Surrogate-model predictions

Calculations on Pmmn Cu3Sn(001) on P4/nmm CaHBr(001) with estimated r2SCAN+rVV10 (remark: this method failed a lab check: work of separation) yield an ideal work of separation of 0.23 J/m^2.
With estimated r2SCAN+rVV10, we obtain for the AgLaOS (001)/ZnSnAs2 (110) interface an ideal work of separation of 1.14 J/m^2.
With estimated r2SCAN+rVV10, we obtain for the Ta (111)/PtSb (10-10) interface an ideal work of separation of 3.64 J/m^2.
Calculations on P63/m PrBr3(10-10) on R-3m Bi2Te3(0001) with estimated r2SCAN+rVV10 yield an ideal work of separation of 0.2 J/m^2.
Calculations on CuAu(101) on Nb2C(01−12) (anti-CdI2 structure) with estimated r2SCAN+rVV10 (remark: this method has passed no lab check, and failed one on pairs that react) yield an ideal work of separation of 3.07 J/m^2.
Calculations on the IrO2 (110)/ZrS2 (0001) interface with estimated r2SCAN+rVV10 (remark: this method failed a lab check: work of separation) yield an ideal work of separation of 0.43 J/m^2.
With estimated r2SCAN+rVV10, we obtain for the TbTe (100)/ScSb (100) interface an ideal work of separation of 1.14 J/m^2.
Calculations on C2/m MgV2O6(10-1) on Pnma GeS(100) with estimated r2SCAN+rVV10 yield an ideal work of separation of 0.51 J/m^2.
Calculations on the CoGe2 (110)/CuGaSe2 (110) interface with estimated r2SCAN+rVV10 (remark: this method failed a lab check: work of separation) yield an ideal work of separation of 1.09 J/m^2.
With estimated r2SCAN+rVV10, we obtain for Pm-3m TmAu(100) on Pnma Sr2Si(100) (remark: this method failed a lab check: work of separation) an ideal work of separation of 1.62 J/m^2.
Calculations on Pnma Co2Si(001) on I4/mmm TiAl3(101) with estimated r2SCAN+rVV10 yield an ideal work of separation of 4.64 J/m^2.
With estimated r2SCAN+rVV10, we obtain for I41/amd Mo2N(001) on Pm-3m CsPbF3(100) (remark: this method failed a lab check: work of separation) an ideal work of separation of 1.01 J/m^2.
Calculations on the YNi2 (111)/HfB2 (10-11) interface with estimated r2SCAN+rVV10 yield an ideal work of separation of 3.44 J/m^2.
With estimated r2SCAN+rVV10, we obtain for P63/mmc Tm(10-10) on P63/mmc Ru(10-10) an ideal work of separation of 4.57 J/m^2.
Calculations on the MoP (10-10)/SrMg2As2 (0001) interface with estimated r2SCAN+rVV10 (remark: this method failed a lab check: work of separation) yield an ideal work of separation of 1.13 J/m^2.
With estimated r2SCAN+rVV10, we obtain for the MnTe (10-10)/LaSeF (10-10) interface an ideal work of separation of 0.58 J/m^2.